Machine-learning estimates, not calculations

compound, method, remark, work of separation [J/m²]
P63/mmc Hf(0001) on P6/mmm La10Si8O3(10-10), estimated r²SCAN+rVV10, -, 2.72
Fe4N(100) deposited on CaWO4(001), estimated r²SCAN+rVV10, this method failed a lab check: work of separation, 1.52